Machine-learning estimates, not calculations

Crystal, Space group, Case, Method, Result
alpha-quartz GeO2, -, Si on Ge's site next to Sn on Ge's site, ML-HSE06, binding energy of the complex formed via Si_Ge(0) + Sn_Ge(0) → Si_Ge–Sn_Ge(0) 0.05 eV
tungstenite (WS2), P63/mmc, complex of a vacant sulfur site and a Ni_i interstitial, ML-estimated HSE06, reaction energy gain for v_S(0) + Ni_i(0) → v_S–Ni_i(0) 1.14 eV
bulk hexagonal BN, -, first-neighbour pair formed by interstitial Co and one Mo atom in place of a host B atom, surrogate HSE06, complex binding energy with E_F at the valence band's top -2.36 eV
3C-SiC, F-43m, Pd on C's site next to interstitial N, surrogate HSE06, stabilization energy of the pair in Pd_C(+1) + N_i(+1) → Pd_C–N_i(+2) 0.96 eV
quartz (SiO2), P3221, first-neighbour pair formed by Nb occupying one Si site and Li occupying one Si site, ML-predicted HSE06, binding energy (attraction positive) for Li_Si(-2) + Nb_Si(+1) → Li_Si–Nb_Si(-1) 2.93 eV
monoclinic HfO2, P21/c, complex of P substituting for O and interstitial K at nearest-neighbour separation, ML-HSE06, neutral-state association energy 3.75 eV
zinc-blende ZnSe, -, Li on the Zn sublattice next to Li substituting for Zn, ML-HSE06, "energy lowering upon pairing, Li_Zn(-1) + Li_Zn(-1) → Li_Zn–Li_Zn(-2) -0.43 eV"
c-In2O3, -, C on O's site next to interstitial Na, estimated HSE06, association energy for C_O(+2) + Na_i(+1) + 3 e⁻ → C_O–Na_i(0) 0.06 eV
α-Al2O3, -, Zn on Al's site next to interstitial Li, ML-estimated HSE06, binding energy (positive if they attract) (Fermi level at mid-gap) 0.72 eV
rock-salt MgO, -, complex of Na in place of one Mg atom and a F_i interstitial, estimated HSE06, "complex binding energy, Na_Mg(0) + F_i(+1) → Na_Mg–F_i(+1) 0.91 eV"
diamond-cubic Ge, Fd-3m, single Mg atom replacing Ge and a single Be interstitial side by side, estimated HSE06, binding energy at E_F = the conduction band's bottom 0.88 eV
cubic diamond (C), -, nearest-neighbor pair of a missing C atom and Y at a C site, surrogate HSE06, charge-neutral pair binding energy 9.46 eV
beta-Ga2O3, C2/m, V_Ga vacancy paired with a vacant Ga site, ML-HSE06, fixed-charge binding energy (q = +2) 0.78 eV
diamond cubic Si, Fd-3m, "interstitial Cu next to interstitial vanadium (V, which isn't a vacancy)", ML-predicted HSE, Eb (energy released on pairing) for neutral defects 0.93 eV
bulk 2H-WSe2, -, complex of Ba in place of one W atom and P on the W site, ML-estimated HSE06, reaction energy gain for Ba_W(-2) + P_W(-1) → Ba_W–P_W(-3) 0.08 eV
orthorhombic Si2N2O, -, La_Si substitution paired with a La atom occupying a Si site, surrogate HSE06, binding energy of the pair in charge state +1 1.21 eV
InGaZnO4, P2/m, "single W atom replacing Zn in the first coordination shell of Be at an interstitial site, an ordered alloy", ML-estimated HSE06, energy gain upon W_Zn(+1) + Be_i(+2) → W_Zn–Be_i(+3) -0.57 eV
wurtzite GaN, P63mc, one C atom in an interstitial position with the Li-on-Ga substitution as its nearest neighbour, ML-HSE06, association energy for Li_Ga(-2) + C_i(0) → Li_Ga–C_i(-2) 1.12 eV
wurtzite AlN, P63mc, 1NN complex of an extra N atom between lattice sites with Ta on the Al sublattice, ML-predicted HSE06, binding energy of the -2 complex 2.98 eV
zinc-blende CdTe, -, nearest-neighbor pair of substitutional titanium on the cadmium sublattice and gallium at a cadmium site, ML-predicted HSE06, binding energy with pair and constituents neutral 0.1 eV
rhombohedral LAO, #167, pair made of a vanadium interstitial defect and Sb replacing Al, ML-predicted hybrid DFT (HSE06), binding energy E_b (> 0 is attractive) for (Sb_{Al}-vanadium_{i}) (q = +4) formed from Sb_{Al} (q = +2) + vanadium_{i} (q = +2) -0.53 eV
zinc-blende GaP, F-43m, Cd on the Ga sublattice and a single Sc atom replacing Ga on neighbouring sites, ML-estimated HSE06, charge-neutral pair binding energy 0.03 eV
hexagonal La2O3, -, Fe_La-Zn_La pair, surrogate HSE06, binding energy (positive if they attract) (Fe_La(-3) + Zn_La(-3) → Fe_La–Zn_La(-6)) -0.59 eV
zinc-blende GaAs, -, complex of substitutional Sn on the Ga sublattice and a F_i interstitial, ML-HSE06, association energy for Sn_Ga(+1) + F_i(-1) → Sn_Ga–F_i(0) 0.4 eV
zinc-blende InP, F-43m, F_P substitution next to a gallium atom occupying an indium site, ML-predicted HSE06, E_B (neutral) 0.44 eV
beta-Si3N4, -, Lu on the Si sublattice directly beside La at a site normally held by Si, ML-predicted HSE06, pair binding energy at total charge 0 0.79 eV
fluorite CaF2, -, nearest-neighbour pair of the Be-on-Ca substitution and C substituting for Ca, ML-estimated HSE06, binding energy with pair and constituents neutral 1.29 eV
"Hf0.5Zr0.5O2 in hafnia's polar orthorhombic form, with Hf and Zr in alternate (001) planes", -, Mn on Hf's site next to interstitial H, estimated HSE06, binding energy for E_F pinned at the conduction band's bottom -0.1 eV
baddeleyite (ZrO2), -, Ba replacing a Zr atom paired with Cl on the O site, ML-estimated HSE06, reaction energy gain for Ba_Zr(+1) + Cl_O(+3) → Ba_Zr–Cl_O(+4) 0.77 eV
2H-MoS2, P63/mmc, lanthanum on the molybdenum site paired with an oxygen atom at an interstitial site, ML-HSE06, binding energy evaluated at the valence band's top 0.66 eV
zircon-type HfSiO4, -, Fe_Si-V_Hf complex, ML-HSE06, binding energy at E_F = mid-gap -0.93 eV
romarchite (SnO), -, Hf replacing a Sn atom beside F on the O site, ML-estimated HSE06, fixed-charge binding energy for F_O(+1) + Hf_Sn(0) → F_O–Hf_Sn(+1) 0 eV